Estimated by a model fitted to DFT

At the surrogate HSE06 level, interstitial C next to interstitial Na in 4H-SiC shows a binding energy when E_F lies at mid-gap of 0.61 eV.

According to ML-estimated HSE06, W in place of one Hf atom beside Ti at a Hf site in monoclinic HfO2 has a binding energy (attraction positive) for Ti_Hf(0) + W_Hf(+2) → Ti_Hf–W_Hf(+2) of 0.22 eV.